Estimates from a network trained on simulations (not simulated directly).

When Mg2GaSi2AgSe6 (No. 2) (300 K) is calculated with ML-r²SCAN+rVV10, the isotopically pure κ_ph is 1.24 W/mK.